Estimates from a network trained on simulations for possibly hypothetical materials (not first-principles results):

formula; symmetry; system; functional; remark; E_vac − E_CBM [eV]
LiNiAsO4; Pnma, #62; (011) surface plane, from the bulk band edges; ML-HSE06; -; 2.6
BP; F-43m, #216; (110) surface plane, from the bulk band edges; ML-r2SCAN; -; 4.2
CaMgTe2; I-42d, #122; (110) surface plane, from the bulk band edges; ML-HSE06; -; 2.5
NdBi2O4F; P4/mmm, #123; (114) surface plane, from the bulk band edges; ML-r2SCAN; 4f levels left out; 3.8
CaBe2As2; P-3m1, #164; (10-12) surface plane, from the bulk band edges; ML-r2SCAN; -; 3.0
K2PbF6; P4_2/mnm, #136; (101) surface plane, from the bulk band edges; ML-r2SCAN; -; 4.5
Y4N2S2Se; C2/m; (20-1) surface, from the bulk band edges; ML-HSE06; -; 3.2
LiCdBO3; P-6, #174; (10-11) surface plane, from the bulk band edges; ML-r2SCAN; -; 3.3
Bi2HgSiTe2Se2; C2, #5; (20-3) surface plane, from the bulk band edges; ML-r2SCAN+rVV10; -; 4.3
CoNb2O6; C2/m; (001) surface, from the bulk band edges; ML-r2SCAN+U; -; 3.6
Bi2Ge2S7; P1, #1; (001) surface plane, from the bulk band edges; ML-HSE06; -; 3.9
SrMnO3; P2_1/m, #11; (001) surface plane, from the bulk band edges; ML-r2SCAN; -; 3.2